README: all listed values are machine-learned estimates of what the stated method would give and should not be cited as calculations or measurements. Some random noise has been added.

The defect-pair binding energy (all species neutral, positive for attraction) for B at an interstitial site and one Fe atom in place of a host Ge atom on neighbouring sites in Ge, according to surrogate HSE06, is 2.25 eV.
The surrogate HSE06 number for the binding energy (energy released when two neutral defects form a neutral pair) of a single Ge atom replacing Si in the first coordination shell of a substitutional Be atom in Si (Fd-3m) is about 0.4 eV.
The attachment energy (one extra neutral interstitial joining a neutral cluster, positive if bound) that surrogate HSE06 assigns to a vacant site bordered by three Sn in substitutional positions in Ge (Fd-3m) after capturing a single Pt interstitial is 3.03 eV.
With exchange and correlation described by surrogate HSE06, the pairing energy (isolated neutral defects minus neutral pair, positive if bound) for the nearest-neighbour pair of one Se atom in place of a host Si atom and the Hf_i defect in SiGe, ordered as zinc blende (the real alloy is random) is 1.5 eV.
Result for silicon containing an extra Au atom between lattice sites attached to a vacant site bordered by two N in substitutional positions, surrogate HSE06 level, neutral-interstitial binding energy: 3.9 eV.
For a system consisting of Na at an interstitial site immediately neighbouring one Al atom in place of a host Ge atom in SiGe, the surrogate HSE06 defect-pair binding energy (all species neutral, positive for attraction) is 1.4 eV.
Going by surrogate HSE06, the pairwise binding energy for germanium with Pt at an interstitial site sitting right next to Ti occupying one Ge site (remark: all defects neutral) should be 2.23 eV.
Property: binding energy (energy released when two neutral defects form a neutral pair); system: the nearest-neighbour pair of an interstitial Sc atom and Ru occupying one Si site in SiGe (F-43m); surrogate HSE06 value: 2.0 eV.
Using surrogate HSE06, we find that the pair dissociation energy (energy needed to split the neutral pair into isolated neutral defects) for substitutional O on the Si site paired with one Ru atom in an interstitial position at nearest-neighbour distance in SiGe is about 1.74 eV.
In the case of N occupying one Ge site next to the W interstitial in SiGe (F-43m), the pair binding energy (energy of the isolated neutral defects minus that of the neutral pair) from surrogate HSE06 is 2.36 eV.
